formula & method & remark & electron barrier [eV] \\
\hline
cubic Pd(100)/tetragonal CaHBr(001) & ML-r²SCAN+rVV10 with HSE06 band edges & this method failed a lab check & 1.85 \\
I-42m V3S(100) on Pnma As2S3(101) & ML-r²SCAN+rVV10 with HSE06 band edges & this method failed a lab check & 0.86 \\
hexagonal Ti$_2$AlN(0001)/orthorhombic PbO(100) & ML-r²SCAN+rVV10 with HSE06 band edges & this method failed a lab check & 0.49 \\
cubic RuAl(110)/cubic BeS(100), fit 2 & ML-r²SCAN+rVV10 with HSE06 band edges & this method failed a lab check & 1.99 \\
P63mc MoN(11-20) on Fm-3m PbS(100) & ML-r²SCAN+rVV10 with HSE06 band edges & this method failed a lab check & -0.32 \\
orthorhombic PdSi(011)/trigonal Mg$_3$Sb$_2$(10-11) & ML-r²SCAN+rVV10 with HSE06 band edges & this method failed a lab check & 0.19 \\
cubic Cu(100)/cubic BeSe(100) & ML-r²SCAN+rVV10 with HSE06 band edges & this method failed a lab check & 1.85 \\
orthorhombic PtGe(011)/cubic ZrO$_2$(111) & ML-r²SCAN+rVV10 with HSE06 band edges & this method failed a lab check & 1.31 \\
R-3m Sb(0001) on C2/c BiVO4(010) & ML-r²SCAN+rVV10 with HSE06 band edges & this method failed a lab check & 0.26 \\
P-6m2 NbN(10-10) on P-3m1 BaMg2As2(10-11) & ML-r²SCAN+rVV10 with HSE06 band edges & this method failed a lab check & 1.40 \\
cubic Pd(111)/cubic GaP(111)B & ML-r²SCAN+rVV10 with HSE06 band edges & this method failed a lab check & 1.43 \\
Pm-3n V3Si(100) on P41212 TeO2(101), fit 2 & ML-r²SCAN+rVV10 with HSE06 band edges & this method failed a lab check & 1.46 \\
hexagonal WN(10-10)/cubic PbSe(110) & ML-r²SCAN+rVV10 with HSE06 band edges & this method failed a lab check & 0.02 \\
monoclinic TiO(001)/rhombohedral CaSnO$_3$(01-12), fit 2 & ML-r²SCAN+rVV10 with HSE06 band edges & this method failed a lab check & 0.38 \\
P21/c Pd7Se2(100) on Pbam Bi2Al4O9(100), fit 2 & ML-r²SCAN+rVV10 with HSE06 band edges & this method failed a lab check & 1.82 \\
cubic TbAs(100)/tetragonal BAsO$_4$(100) & ML-r²SCAN+rVV10 with HSE06 band edges & this method failed a lab check; 4f levels left out & 0.54 \\
cubic ZrRu(100)/cubic AlAs(110) & ML-r²SCAN+rVV10 with HSE06 band edges & this method failed a lab check & 0.90 \\
hexagonal Tm(10-10)/monoclinic As$_2$Te$_3$(100) & ML-r²SCAN+rVV10 with HSE06 band edges & this method failed a lab check; 4f levels left out & 0.22 \\
cubic TiN(100)/cubic PbSe(110), fit 2 & ML-r²SCAN+rVV10 with HSE06 band edges & this method failed a lab check & -0.64 \\
cubic MgAu(110)/rhombohedral BaTiO$_3$(11-20) & ML-r²SCAN+rVV10 with HSE06 band edges & this method failed a lab check & 0.20 \\
hexagonal NbN(10-10)/rhombohedral KNdTe$_2$(10-14) & ML-r²SCAN+rVV10 with HSE06 band edges & this method failed a lab check; 4f levels left out & 1.41 \\
Fm-3m Co(100) on I4/mmm Ca4As2O(001) & ML-r²SCAN+rVV10 with HSE06 band edges & this method failed a lab check & 0.26 \\
Pm-3m NbIr3(110) on Fm-3m KCl(100) & ML-r²SCAN+rVV10 with HSE06 band edges & this method failed a lab check & 1.84 \\
cubic ScS(100)/tetragonal PrSF(001) & ML-r²SCAN+rVV10 with HSE06 band edges & this method failed a lab check; 4f levels left out & -0.38 \\